Task: estimate the ML-r²SCAN+U result for the (001) surface of Fr2CrF5 (space group Pnma) (from the bulk band edges).
Answer: IP 4.66 eV

Task: estimate the ML-r²SCAN result for the (021) Se<sub>2</sub>Si surface (space group Ibam) (from the bulk band edges).
Answer: IP 5.93 eV

Q: What does ML-r²SCAN+rVV10 give for the (010) (NO)F·3HF surface (space group Cc) (from the bulk band edges)?
A: The IP is 8.67 eV.

Task: estimate the ML-r²SCAN result for the (001) F<sub>10</sub>Mg<sub>3</sub>Rb<sub>4</sub> surface (space group I4/mmm) (from the bulk band edges).
Answer: IP 6.43 eV

Task: estimate the ML-HSE06 result for the (001) Mg<sub>2</sub>N<sub>2</sub>Ni surface (space group I4/mmm) (from the bulk band edges).
Answer: IP 4.20 eV

Task: estimate the ML-r²SCAN+U result for the (20-1) NaNdNiO<sub>6</sub>W surface (space group P2<sub>1</sub>/m) (from the bulk band edges) (remark: 4f levels left out).
Answer: IP 5.73 eV

Task: estimate the ML-r²SCAN result for the (10-11) surface of Ba2FeTeO6 (space group R-3m) (from the bulk band edges).
Answer: IP 3.29 eV

Q: What does ML-r²SCAN give for the (103) As<sub>2</sub>BiS<sub>4</sub> surface (space group I4mm) (from the bulk band edges)?
A: The IP is 5.33 eV.

Task: estimate the ML-r²SCAN result for the (100) Cu<sub>2</sub>GeSSe<sub>2</sub> surface (space group Cmc2<sub>1</sub>) (from the bulk band edges).
Answer: IP 4.86 eV

Q: What does ML-HSE06 give for the (001) K<sub>2</sub>O<sub>4</sub>W surface (space group Pnma) (from the bulk band edges)?
A: The IP is 7.08 eV.

Q: What does ML-HSE06 give for the (01-1) Na<sub>2</sub>Mg(SeO<sub>4</sub>)<sub>2</sub>·2H<sub>2</sub>O surface (space group P-1) (from the bulk band edges)?
A: The IP is 8.66 eV.

Q: What does ML-HSE06 give for the (100) Cu<sub>2</sub>Mg<sub>2</sub>S<sub>7</sub>Sc<sub>2</sub>Tl<sub>2</sub> surface (space group C2/c) (from the bulk band edges)?
A: The IP is 4.70 eV.

Q: What does ML-HSE06 give for the (011) surface of LiRaYO3 (space group Cmcm) (from the bulk band edges)?
A: The IP is 4.86 eV.

Task: estimate the ML-HSE06 result for the (210) Ca<sub>2</sub>O<sub>4</sub>Ti surface (space group Pnma) (from the bulk band edges).
Answer: IP 7.32 eV

Q: What does ML-r²SCAN give for the (11-1) wolframite InNbO<sub>4</sub> surface (from the bulk band edges)?
A: The IP is 7.64 eV.

Task: estimate the ML-r²SCAN+rVV10 result for the (01-15) B<sub>2</sub>BaO<sub>7</sub>Sb<sub>2</sub> surface (space group R32) (from the bulk band edges).
Answer: IP 5.91 eV

Q: What does ML-r²SCAN give for the (112) ordered Mg<sub>0.75</sub>Zn<sub>0.25</sub>Sc<sub>2</sub>Se<sub>4</sub> surface (space group P-4m2) (from the bulk band edges)?
A: The IP is 5.96 eV.

Task: estimate the ML-HSE06 result for the (101) CuIn<sub>2</sub>N<sub>5</sub>Si<sub>2</sub> surface (space group C2) (from the bulk band edges).
Answer: IP 5.54 eV

Q: What does ML-HSE06 give for the (110) ordered GeS<sub>0.5</sub>Se<sub>0.5</sub> surface (space group Pmc2<sub>1</sub>) (from the bulk band edges)?
A: The IP is 5.43 eV.

Task: estimate the ML-r²SCAN result for the (001) surface of AgC2N2H4S (space group P-1) (from the bulk band edges).
Answer: IP 5.98 eV

Task: estimate the ML-r²SCAN+rVV10 result for the (100) AlAs<sub>2</sub>K<sub>2</sub>Na surface (space group Ibam) (from the bulk band edges).
Answer: IP 2.80 eV

Q: What does ML-HSE06 give for the (10-1) surface of GeZrO4 (space group P-1) (from the bulk band edges)?
A: The IP is 8.33 eV.

Q: What does ML-r²SCAN give for the (110) O<sub>7</sub>Y<sub>4</sub> surface (space group P-1) (from the bulk band edges)?
A: The IP is 5.26 eV.

Task: estimate the ML-HSE06 result for the (010) surface of RbDyZnTe3 (space group Cmcm) (from the bulk band edges) (remark: 4f levels left out).
Answer: IP 3.28 eV